compound & space group & method & result \\
\hline
cubic Ge18 Ir14 Ni12 Rh7 & Im$\bar{3}$m & ML-r2SCAN & bulk modulus K 229 GPa \\
silicon-arsenic-tellurium-selenium glass (12 at.% Si, 7 at.% As, 20 at.% Te and 61 at.% Se) & - & an ML model of a learned potential & density 4.17 g/cm³ \\